# Learned estimates of DFT results for known or invented materials (not calculations)

When Ag(001) on Zr-ended CaZrO3(010) (orthorhombic perovskite structure) is calculated with ML-r2SCAN+rVV10 (remark: this method failed a lab check), the work of separation is 0.9 J/m^2. We ran ML-r2SCAN+rVV10 on the LaOCl (001) (matlockite type)–Os (0001) interface (remark: this method failed a lab check) and found that its work of separation is 0.6 J/m^2. When the Nb-terminated NbB$_2$ (0001) (aluminium diboride type)–Sc (0001) interface is calculated with ML-r2SCAN+rVV10 (remark: this method failed a lab check), the work of separation is 3.9 J/m^2. We ran ML-r2SCAN+rVV10 on the Li$_3$PO$_4$ (010) (lithiophosphate type)–Ni (111) interface (remark: this method failed a lab check) and found that its work of separation is 0.7 J/m^2.